Ti2CCl2/1L-InSe junction / ML-r²SCAN+rVV10 with HSE06 band edges (remark: this method failed a lab check) / ΦBn: 0.70 eV
PdTe2/1L-Bi2Te3 junction / ML-r²SCAN+rVV10 with HSE06 band edges (remark: this method failed a lab check) / ΦBn: -0.37 eV
Ag(110)/1L-WSe2 junction / ML-r²SCAN+rVV10 with HSE06 band edges (remark: this method failed a lab check) / ΦBn: 0.49 eV
monolayer TiS3 on NiTe2 / ML-r²SCAN+rVV10 with HSE06 band edges (remark: this method failed a lab check) / ΦBn: 0.31 eV
CoSi2(110)/1L-MoSi2N4 junction / ML-r²SCAN+rVV10 with HSE06 band edges (remark: this method failed a lab check) / ΦBn: 1.14 eV
IrO2(110)/1L-arsenene junction / ML-r²SCAN+rVV10 with HSE06 band edges (remark: this method failed a lab check) / ΦBn: 0.66 eV
monolayer α-In2Se3 (tetrahedral In down) on In(101) / ML-r²SCAN+rVV10 with HSE06 band edges (remark: this method failed a lab check) / ΦBn: 0.15 eV
Ti3C2Cl2/1L-ZrNCl junction / ML-r²SCAN+rVV10 with HSE06 band edges (remark: this method failed a lab check) / ΦBn: 0.25 eV